Estimates, from a fitted model

For each compound: ML-estimated E_g [eV]; ML-estimated volume per atom [Å³]; ML-estimated melting point [K]; ML-estimated static dielectric constant
K6BaNiSe5: 1.50 33 1118 8.0
CsCd₄In₆GaS₁₅: 2.47 24 1227 11.0
Bi₂WO₄(MoO₃)₂: 1.46 13.0 1362 41.3
CdNi₂SnS₄: 0.82 18.6 1102 24.9
SiSO: 5.57 19.6 1182 5.00
AgGa₃P₂S₂: 2.04 21 1309 10.5
FeAl(SO₃)₃: 3.50 12.9 825 6.4
Rb₅TaCo₂Te₃S₄: 1.52 32 1079 8.2
Hg0.92Mn0.08S: 1.63 24 926 19.2
AgGa₀.₀₃Al₀.₉₇O₂ (#166): 3.28 11.2 1821 10.2
Rb₃LiMo₂O₈: 4.58 18.5 1069 6.5
DyAlO0.6S2.4: 3.27 18.1 1492 16.1
K₃RbSn₃Se₈ (#125): 2.11 32 869 9.5
CrSe₃: 0.51 21 997 12.5
PbTe₀.₉₅Sb₀.₀₅: 0.27 33 1152 395
AgHo₀.₄Yb₀.₆Mo₂O₈: 3.03 13.8 1424 12.5
BaNa3MnN3: 0.90 16.7 1130 13.3
TmAg₀.₉₅Li₀.₀₅Te₂: 1.25 29 1335 16.9
Cu₀.₂₇Ag₀.₇₃InTe₂: 0.92 32 1002 11.5
AgAl₀.₁₄Ga₀.₈₆O₂: 2.61 12.2 1555 10.9
K₀.₅Rb₀.₅F: 10.14 21 1044 6.1
Ba₂Cu₀.₉₆Cd₀.₀₄MoO₆: 2.00 13.3 1787 23.8
P₂Pd₂.₇Ni₀.₃S₈: 2.00 23 889 7.4
Be₃ZnSe₄: 3.84 18.3 1817 7.9
Tl₁.₉₉Rb₀.₀₁TeBr₆: 2.05 33 744 15.7
Fm-3m Tl2RuBr6: 1.39 30 674 12.6
Tl₂HgSnS₄: 1.80 26 867 28.8
Eu₂Al₃ZnSb₂As₃: 0.88 26 1427 15.3
Mg3S2Se: 4.74 18.7 1862 14.7
CsPSe2: 2.05 34 741 8.8
Sc₃AlBr₁₂: 3.94 32 690 6.2
AgI₀.₀₁Cl₀.₉₉: 3.21 22 713 10.7